A fitted model's guesses:

Calculations on Nd2HfS5 (Pnma) with ML-DFT (r2SCAN) (remark: 4f levels left out) yield a predicted Eg^dir of 1.44 eV.